Machine-learning estimates, not calculations

{"compound": "film of WS2(0001) (P63/mmc) on ScF3(110) (Pm-3m)", "method": "surrogate r2SCAN+rVV10", "work of separation (WoS) [J/m²]": 0.19}
{"compound": "P63/mmc AuSn(10-11) on Fm-3m SrCl2(110)", "method": "surrogate r2SCAN+rVV10", "remark": "this method failed a lab check: work of separation", "work of separation (WoS) [J/m²]": 0.45}
{"compound": "TiN(001) on PbWO4(101) (scheelite structure)", "method": "surrogate r2SCAN+rVV10", "remark": "this method failed a lab check: a work of adhesion's change between two substrates", "interfacial cleavage energy [J/m²]": 0.96}
{"compound": "Pm-3m TmAu(100) on P63/mcm Mn5Ge3(10-10)", "method": "surrogate r2SCAN+rVV10", "work of separation (WoS) [J/m²]": 2.76}
{"compound": "film of Ga2AsP(001) (P-4m2) [zincblende (100)] on ZnIn2Se4(100) (I-4)", "method": "surrogate r2SCAN+rVV10", "work of separation (WoS) [J/m²]": 0.62}
{"compound": "film of NdZn(111) (Pm-3m) on Li(111) (Im-3m)", "method": "surrogate r2SCAN+rVV10", "work of separation (WoS) [J/m²]": 1.68}
{"compound": "film of CoAl(110) (Pm-3m) on AgCl(100) (Fm-3m)", "method": "surrogate r2SCAN+rVV10", "remark": "this method failed a lab check: work of separation", "work of separation (WoS) [J/m²]": 1.29}
{"compound": "film of NbIr(110) (P4/mmm) on CaCl2(100) (Pnnm)", "method": "surrogate r2SCAN+rVV10", "remark": "this method failed a lab check: work of separation", "work of separation (WoS) [J/m²]": 1.01}
{"compound": "film of Zr5Te4(110) (I4/m) on LaRh2(100) (Fd-3m)", "method": "surrogate r2SCAN+rVV10", "work of separation (WoS) [J/m²]": 2.05}
{"compound": "film of V(110) (Im-3m) on CaMg2N2(10-11) (P-3m1)", "method": "surrogate r2SCAN+rVV10", "remark": "this method failed a lab check: work of separation", "work of separation (WoS) [J/m²]": 1.66}
{"compound": "P63/mmc Os(10-11) on F-43m ScNiBi(110)", "method": "surrogate r2SCAN+rVV10", "remark": "this method failed a lab check: work of separation", "work of separation (WoS) [J/m²]": 3.41}
{"compound": "film of TiGe2(111) (Fddd) on LaTe(100) (Fm-3m)", "method": "surrogate r2SCAN+rVV10", "work of separation (WoS) [J/m²]": 1.31}
{"compound": "film of ScGe(010) (Cmcm) on TaRu(110) (P4/mmm)", "method": "surrogate r2SCAN+rVV10", "work of separation (WoS) [J/m²]": 3}
{"compound": "film of TmTl(100) (Pm-3m) on YSi(010) (Cmcm)", "method": "surrogate r2SCAN+rVV10", "work of separation (WoS) [J/m²]": 2.14}
{"compound": "film of Ni3Si(100) (Pm-3m) on Nb4N5(001) (I4/m)", "method": "surrogate r2SCAN+rVV10", "work of separation (WoS) [J/m²]": 3.25}
{"compound": "film of Si2N2O(010) (Cmc21) on CaBr2(110) (Pnnm)", "method": "surrogate r2SCAN+rVV10", "work of separation (WoS) [J/m²]": 0.66}
{"compound": "Zr(0001)/rock salt-type HfC(110) interface", "method": "surrogate r2SCAN+rVV10", "remark": "this method has passed no lab check, and failed one on pairs that react", "interfacial cleavage energy [J/m²]": 4.78}
{"compound": "Fdd2 PtF4(100) on P-31m BaSb2O6(11-20)", "method": "surrogate r2SCAN+rVV10", "work of separation (WoS) [J/m²]": 1.45}
{"compound": "film of Ti2GaC(0001) (P63/mmc) on Bi2GeTe4(0001) (R-3m)", "method": "surrogate r2SCAN+rVV10", "remark": "this method failed a lab check: work of separation", "work of separation (WoS) [J/m²]": 2.28}
{"compound": "film of Ta2N(10-10) (P-31m) on CoSn(10-10) (P6/mmm)", "method": "surrogate r2SCAN+rVV10", "work of separation (WoS) [J/m²]": 3.26}
{"compound": "film of YB4(001) (P4/mbm) on ScNi2(100) (Fd-3m)", "method": "surrogate r2SCAN+rVV10", "work of separation (WoS) [J/m²]": 5.32}
{"compound": "film of HfGe2(001) (Cmcm) on WP2(021) (Cmc21)", "method": "surrogate r2SCAN+rVV10", "work of separation (WoS) [J/m²]": 1.71}
{"compound": "film of Ca(100) (Fm-3m) on Sr2TiO4(001) (I4/mmm)", "method": "surrogate r2SCAN+rVV10", "remark": "this method failed a lab check: work of separation", "work of separation (WoS) [J/m²]": 1.37}
{"compound": "film of SrPd5(0001) (P6/mmm) on Co(10-11) (P63/mmc)", "method": "surrogate r2SCAN+rVV10", "work of separation (WoS) [J/m²]": 3.47}
{"compound": "film of Ti6O(10-10) (P-31c) on YB12(111) (Fm-3m)", "method": "surrogate r2SCAN+rVV10", "work of separation (WoS) [J/m²]": 7.27}
{"compound": "film of AlGaAs2(001) (P-4m2) [zincblende (100)] on Mg3Sb2(0001) (P-3m1)", "method": "surrogate r2SCAN+rVV10", "work of separation (WoS) [J/m²]": 1.1}
{"compound": "film of CaCd2As2(10-11) (P-3m1) on RbMnF3(100) (Pm-3m)", "method": "surrogate r2SCAN+rVV10", "work of separation (WoS) [J/m²]": 0.79}
{"compound": "film of Tm(0001) (P63/mmc) on NiSi(111) (Pnma)", "method": "surrogate r2SCAN+rVV10", "work of separation (WoS) [J/m²]": 3.98}
{"compound": "film of PdSi(101) (Pnma) on CaO(100) (Fm-3m)", "method": "surrogate r2SCAN+rVV10", "remark": "this method failed a lab check: work of separation", "work of separation (WoS) [J/m²]": 0.74}
{"compound": "film of PrOCl(001) (P4/nmm) on CsH(100) (Fm-3m)", "method": "surrogate r2SCAN+rVV10", "work of separation (WoS) [J/m²]": 0.18}
{"compound": "film of Ni3Si(110) (Pm-3m) on Cu(100) (Fm-3m)", "method": "surrogate r2SCAN+rVV10", "work of separation (WoS) [J/m²]": 4.18}
{"compound": "P-6m2 MoC(10-10) on Pa-3 ZnSe2(100)", "method": "surrogate r2SCAN+rVV10", "remark": "this method failed a lab check: work of separation", "work of separation (WoS) [J/m²]": 1.44}